compound & theory & valence offset (film less substrate) [eV] \\
\hline
SrGa$_{2}$Te$_{4}$(010) on a trigonal La$_{2}$O$_{3}$(01$\bar{1}$1) substrate & ML-r2SCAN+rVV10 with HSE06 band edges & 2.0 \\